# ML estimates for known or invented materials (not calculations)

With ML-r²SCAN, we obtain for Cs₃Mg₃In₂Ag₃S₈ (C2) a hole eff. mass of 2.10 m_0. Calculations on RbCrSe₂ (P3) with ML-r²SCAN+rVV10 yield a hole eff. mass of 3.3 m_0.